Estimates from a network trained on simulations for possibly hypothetical materials (not calculations):

- Sr2GeO4 in I4/mmm, F substitutional on O: ML-r2SCAN with HSE06 band edges (remark: further charges may be stable) (0/-) level relative to the valence band maximum 4.23 eV
- AgZn3GaTe5 in P1, Sr substitutional on Ag: ML-DFT-HSE06 (remark: further charges may be stable) (0/-) level relative to the valence band maximum 1.70 eV
- Zn2P2O7 in C2/m, Pd on Zn's site: ML-DFT-HSE06 (remark: further charges may be stable) (0/-) level relative to the valence band maximum 4.21 eV
- HfO2 in P42/nmc, Nb on Hf's site: ML-r2SCAN with HSE06 band edges (remark: further charges may be stable) (0/-) level relative to the valence band maximum 4.41 eV
- LiMgZnAlS4 in I-4, vanadium substitutional on Li: ML-DFT-HSE06 (remark: further charges may be stable) (0/-) level relative to the valence band maximum 4.18 eV
- GeP2 in Pbam, S substitutional on P: ML-r2SCAN+rVV10 with HSE06 band edges (remark: further charges may be stable) (0/-) level relative to the valence band maximum 1.47 eV
- InAl2N3 in Cmc21, Al vacancy: ML-r2SCAN with HSE06 band edges (remark: further charges may be stable) (0/-) level relative to the valence band maximum 1.85 eV
- BiAsSe3 in Pnma, Se on the As site: ML-DFT-HSE06 (remark: further charges may be stable) (0/-) level relative to the valence band maximum 0.72 eV
- Os2Ge3 in Pbcn, Al substitutional on Ge: ML-DFT-HSE06 (remark: further charges may be stable) (0/-) level relative to the valence band maximum 0.00 eV
- In(NO3)3 in Cc, Mg substitutional on In: ML-r2SCAN with HSE06 band edges (remark: further charges may be stable) (0/-) level relative to the valence band maximum 1.76 eV
- MgCO3 in R-3c, Li substitutional on Mg: ML-r2SCAN with HSE06 band edges (remark: further charges may be stable) (0/-) level relative to the valence band maximum 1.88 eV
- Cu2HgSiTe2Se2 in C2, Li substitutional on Hg: ML-DFT-HSE06 (remark: further charges may be stable) (0/-) level relative to the valence band maximum 0.04 eV